Estimates, from a fitted model

Columns: ML-estimated thermal conductivity [W/(m K)]; ML-estimated enthalpy of formation from the elements [eV/atom]; ML-estimated highest zone-center phonon frequency [THz]
MgSiN1.94Br0.06Gd0.02O0.03: 13.1 -1.44 30.4
CaBaMgN2: 2.29 -0.90 15.9
Sm2ReO5: 3.04 -3.08 22.3
MgAs: 2.34 -0.59 9.05
TiCdS3: 1.16 -1.14 11.6
MoTiS4: 6.7 -1.13 12.6
Pt0.2Sn0.8Se2: 1.56 -0.40 7.05
HPrS: 3.15 -1.72 24.3
Eu0.4C0.6Br3.1: 0.83 -0.79 20.7
Rh1.18Yb0.82Ge2O7: 4.66 -2.06 26.4
Cl2CuNaS: 0.88 -1.00 12.7
CdSiN2: 14.3 -0.72 28.9
Sc0.97Yb0.03BO3: 19.1 -3.37 38.9
FeLa3O6: 3.03 -3.27 19.4
Sb2S (P21/c): 1.62 -0.18 7.87
Zr2Te4Br2S7.7O3.3: 1.35 -0.90 23.0